## RbTl2F3 (Immm, orthorhombic)
ML-r2SCAN+rVV10 results
effective mass of electrons: 0.55 m_0

## TaRh3Si8 (P4/mmm, tetragonal)
ML-r²SCAN results
E_form: -0.40 eV per atom

## Sc6Si (Pbcm, orthorhombic)
ML-r²SCAN results
B_0: 65 GPa

## (20-21)-oriented CsK4AgP2 surface (P6_3/mmc, hexagonal)
ML-r2SCAN+rVV10 results
specific surface energy: 0.36 J m-2

## InScWO6 (P-31c)
ML-r²SCAN results
remark: without LO-TO splitting
highest optical phonon frequency at Γ: 806 1/cm

## ScMn6P4 (P-1)
ML-r²SCAN results
free-carrier plasma frequency: 1.44 eV

## BaPtAuZn2 (I4mm, tetragonal)
ML-r²SCAN results
shear modulus G: 18.9 GPa

## SrGeTe2 (Pm, monoclinic), (Ge_Sr + Sr_Ge) defect complex, charge: 0
ML-r2SCAN+rVV10 results
total energy change on exchanging the positions of two nearby atoms: 0.75 eV

## cubic HfO2(110)/fergusonite GdNbO4(110) heterojunction
ML-r2SCAN+rVV10 with HSE06 band edges results
remark: 4f levels left out
valence-band edge of HfO2 above that of GdNbO4: 0.61 eV

## amorphous Zn55In29Si16 oxide
ML-r2SCAN+rVV10 results
remark: a learned potential made the glass
gravimetric density: 5.46 g/cm3

## Tl(0001) bonded to MgWO4(−111)
ML-r2SCAN+rVV10 results
remark: this method failed a lab check
W_sep: 0.40 J m-2

## a-La19.8Ti13.1Al4.5O62.6
ML-r2SCAN with HSE06's shift results
remark: a learned potential made the glass; this method failed a lab check
estimated Tauc optical gap: 4.67 eV

## (02-21)-oriented Fe3Au2 surface (R-3m, rhombohedral)
ML-r²SCAN results
work function: 4.57 eV

## V on ZnO(000-1)
ML-r²SCAN results
γ_int: -2.80 J m-2

## Li3Pb2Cl7 (Cm, monoclinic)
ML-r2SCAN+rVV10 results
shear modulus G: 11.7 GPa

## CsNbWO6 (Ima2, orthorhombic)
ML-r2SCAN+rVV10, averaged at 300 K results
direction-averaged hole mass: 3.14 m_0